Surrogate-model predictions

We ran estimated r²SCAN+rVV10 on hexagonal TaSi2(10-11) on a tetragonal FeNi(001) substrate and found that its W_sep is 4.29 J/m^2. We ran estimated r²SCAN+rVV10 on tetragonal PdHg(101) on a W(100) [Im-3m] substrate and found that its W_sep is 3.53 J/m^2. We ran estimated r²SCAN+rVV10 on cubic NbC(100) on an orthorhombic Co2Si(100) substrate and found that its W_sep is 4.28 J/m^2. We ran estimated r²SCAN+rVV10 on P4/mbm Nb3B2(100) on P4/nmm BiOI(001) (remark: this method failed a lab check: work of separation) and found that its W_sep is 1.01 J/m^2.